Predictions of a model fitted to DFT for known or invented materials (not simulated directly)

crystal & theory & remark & predicted optical gap E$_{opt}$ from Tauc extrapolation [eV] \\
\hline
glassy Si$_{0.65}$Te$_{0.35}$O$_{2}$ & ML-r2SCAN with HSE06's shift & a learned potential made the glass; this method failed a lab check & 3.99 \\
glassy Ge$_{0.46}$Te$_{0.21}$Se$_{0.17}$S$_{0.16}$ & ML-r2SCAN with HSE06's shift & a learned potential made the glass; this method failed a lab check & 0.69 \\
amorphous Ge25Si6Se50Te19 & ML-r2SCAN with HSE06's shift & a learned potential made the glass; this method failed a lab check & 1.15 \\
glassy P$_{0.69}$Al$_{0.31}$O$_{2.19}$ & ML-r2SCAN with HSE06's shift & a learned potential made the glass; this method failed a lab check & 7.46 \\
amorphous S30Y22Te48 & ML-r2SCAN with HSE06's shift & a learned potential made the glass; this method failed a lab check & 1.09 \\
amorphous Al78Sc16Zr6 oxynitride with 32% N & ML-r2SCAN with HSE06's shift & a learned potential made the glass; this method failed a lab check & 4.32 \\
glassy Si$_{0.44}$Ba$_{0.37}$Nb$_{0.19}$O$_{1.72}$ & ML-r2SCAN with HSE06's shift & a learned potential made the glass; this method failed a lab check & 4.83 \\
glassy hafnium magnesium zirconium oxynitride (Mg/(Hf+Mg+Zr) = 0.4, Zr/(Hf+Mg+Zr) = 0.13, N/(N+O) = 0.07) & ML-r2SCAN with HSE06's shift & a learned potential made the glass; this method failed a lab check & 4.60 \\
glassy Ga$_{0.27}$P$_{0.18}$Se$_{0.55}$ & ML-r2SCAN with HSE06's shift & a learned potential made the glass; this method failed a lab check & 1.78 \\
glassy Ge$_{0.35}$Te$_{0.28}$Se$_{0.37}$ & ML-r2SCAN with HSE06's shift & a learned potential made the glass; this method failed a lab check & 0.86 \\
glassy Bi$_{0.57}$Si$_{0.2}$Zr$_{0.12}$P$_{0.11}$O$_{1.77}$ & ML-r2SCAN with HSE06's shift & a learned potential made the glass; this method failed a lab check & 3.87 \\
glassy Bi$_{0.37}$Sb$_{0.05}$Te$_{0.26}$Se$_{0.32}$ & ML-r2SCAN with HSE06's shift & a learned potential made the glass; this method failed a lab check & 1.04 \\